The following values are all machine-learning estimates of the named functional's results, rather than calculations or measurements. Some random noise has been added.

The ML-HSE06 result for the incremental binding energy (separate cluster and interstitial minus the combined complex, all neutral) of an interstitial Fe atom added to a vacancy decorated with four Al on adjacent substitutional sites in germanium is 2.3 eV.
Turning to the Zr_i defect and Ru occupying one Ge site side by side in SiGe, ordered as zinc blende (the real alloy is random), the ML-HSE06 binding energy (energy released when two neutral defects form a neutral pair) amounts to about 1.7 eV.
ML-HSE06 puts the pair dissociation energy (energy needed to split the neutral pair into isolated neutral defects) for the Br-on-Si substitution in the first coordination shell of a substitutional Ga atom in silicon at about 2.36 eV.
For the pair dissociation energy (energy needed to split the neutral pair into isolated neutral defects) of Li at an interstitial site and Mg occupying one Ge site side by side in germanium, ML-HSE06 yields 1.4 eV.
Checked the ML-HSE06 interstitial trapping energy (energy before capture minus energy after, neutral charge states throughout) for an interstitial Co atom added to a vacant site bordered by one C in substitutional positions in Ge (Fd-3m) and got 4.08 eV.
Entry for the vacancy-centred Bi2In2V cluster in Si (Fd-3m): ML-HSE06 total binding energy (neutral cluster relative to all its separate neutral parts, positive if bound) = 6.8 eV.
